Learned estimates of DFT results for possibly hypothetical materials.

Sr2V2TeO10 (space group Pbca) by ML-DFT-HSE06 -> estimated E_g (with SOC) 4.34 eV
rhombohedral VCe₆O₁₂ (space group R-3) by ML-r2SCAN+U -> estimated E_g (with SOC) 0.00 eV
monoclinic RhAlTi₂Sc₂₈ (space group C2/m) by ML-DFT-r2SCAN -> estimated E_g (with SOC) 0.00 eV
orthorhombic BiAlZr₄F₂₂ (space group Ibam) by ML-DFT-HSE06 -> estimated E_g (with SOC) 6.96 eV
orthorhombic AuWPt₄Ti (space group Cmmm) by ML-DFT-r2SCAN -> estimated E_g (with SOC) 0.00 eV
trigonal MoMn₂Sr₃O₉ (space group P-3m1) by ML-r2SCAN+U -> estimated E_g (with SOC) 0.07 eV
Ta8Tc (space group I4/mmm) by ML-DFT-r2SCAN -> estimated E_g (with SOC) 0.00 eV
orthorhombic Cs₆Na₂Po₇Pt₃ (space group Immm) by ML-DFT-HSE06 -> estimated E_g (with SOC) 0.66 eV
triclinic Be₉Mg₃N₈ (space group P1) by ML-DFT-HSE06 -> estimated E_g (with SOC) 4.32 eV
CaAu2F8 (space group I422) by ML-DFT-HSE06 -> estimated E_g (with SOC) 4.20 eV
monoclinic Zn₁₁RuLa (space group C2/m) by ML-DFT-r2SCAN -> estimated E_g (with SOC) 0.00 eV
trigonal Mn₃Te₂O₄ (space group P3m1) by ML-r2SCAN+rVV10 -> estimated E_g (with SOC) 0.00 eV
tetragonal SnRu₂Sc₂ (space group P4/mbm) by ML-DFT-r2SCAN -> estimated E_g (with SOC) 0.00 eV
orthorhombic Au₂BaBr₈ (space group Pnnm) by ML-DFT-HSE06 -> estimated E_g (with SOC) 1.86 eV
monoclinic Al₂CaBa₂As₄ (space group C2/m) by ML-DFT-HSE06 -> estimated E_g (with SOC) 0.73 eV
orthorhombic ZrRh₂Si (space group Cmcm) by ML-DFT-r2SCAN -> estimated E_g (with SOC) 0.00 eV